Se3Zr3AlSb2 in P-62m by ML-DFT-r2SCAN => Poisson ratio (ν) 0.274
HfTa3W8 in P3m1 by ML-DFT-r2SCAN => Poisson ratio (ν) 0.321
Ti2AuSn in I4/mmm by ML-DFT-r2SCAN => Poisson ratio (ν) 0.279
Ti5RhAu2 in P-4m2 by ML-DFT-r2SCAN => Poisson ratio (ν) 0.304
ZrMn7B3Au6 in I4/mcm by ML-DFT-r2SCAN => Poisson ratio (ν) 0.314
ZnMg2S3 in Fdd2 by ML-DFT-r2SCAN => Poisson ratio (ν) 0.331
LaCuAl4Ge2 in R-3m by ML-DFT-r2SCAN => Poisson ratio (ν) 0.224
Mo6MnV in P4/mmm by ML-DFT-r2SCAN => Poisson ratio (ν) 0.300
Cu2RhW in I-4m2 by ML-DFT-r2SCAN => Poisson ratio (ν) 0.333
Hf6CN2 in P2/m by ML-DFT-r2SCAN => Poisson ratio (ν) 0.278
In18Cr3Al2O39 in R-3 by ML-DFT-r2SCAN => Poisson ratio (ν) 0.330
Sn5Y3CN2 in P21/m by ML-DFT-r2SCAN => Poisson ratio (ν) 0.277
GaZn7 in Fm-3m by ML-DFT-r2SCAN => Poisson ratio (ν) 0.420
Pt12PdSn5Cu16Mg6 in P63/mmc by ML-DFT-r2SCAN => Poisson ratio (ν) 0.359
SrCr(PO4)2 in P1 by ML-r²SCAN+U => Poisson ratio (ν) 0.244
Ta3V3SbIrRh2 in P4mm by ML-DFT-r2SCAN => Poisson ratio (ν) 0.333